Hf4VC4Mg in C2/m; ML-r2SCAN; density: 10 g/cm3
C17H15NO2Te in P-1; ML-r2SCAN+rVV10; estimated minimum direct energy gap: 2.3 eV